Estimates from a network trained on simulations (not calculations)

We ran ML-r²SCAN on Ba₂CO₄ (P2₁/m) (at T = 300 K) and found that its κL is 1.20 W/m-K.
When K₂(SH)I (P2₁/m) is calculated with ML-r2SCAN+rVV10, the lattice vibrational free energy at 50 K is 54.0 meV atom⁻¹.